Machine-learning estimates, not calculations

Calculations on P4/nmm TmOI(001) on F-43m GaAs(100) with estimated r2SCAN+rVV10 yield a W$_{sep}$ of 0.4 J/m².

With estimated r2SCAN+rVV10, we obtain for F-43m DyNiSb(110) on P21/m HfS3(001) a W$_{sep}$ of 1.3 J/m².

With estimated r2SCAN+rVV10, we obtain for Pm-3m ScPt(110) on I4/mmm Ca4Bi2O(001) (remark: this method failed a lab check: work of separation) a W$_{sep}$ of 1.3 J/m².

Calculations on Nb$_{5}$B$_{6}$(010) grown on Ir(100) with estimated r2SCAN+rVV10 yield a W$_{sep}$ of 6.1 J/m².

With estimated r2SCAN+rVV10, we obtain for Pm-3m SrTl(100) on Fd-3m YIr2(100) a W$_{sep}$ of 2.4 J/m².

With estimated r2SCAN+rVV10, we obtain for Sr$_{2}$NBr(10$\bar{1}$1) grown on Bi$_{2}$O$_{3}$(010) a W$_{sep}$ of 0.5 J/m².

Calculations on SmRh(110) grown on Ca$_{3}$SnO(110) with estimated r2SCAN+rVV10 (remark: this method failed a lab check: work of separation) yield a W$_{sep}$ of 1.3 J/m².

With estimated r2SCAN+rVV10, we obtain for Ag(111) on TaC(110) (rock salt structure) (remark: this method has passed no lab check, and failed one on pairs that react) a W$_{sep}$ of 2.8 J/m².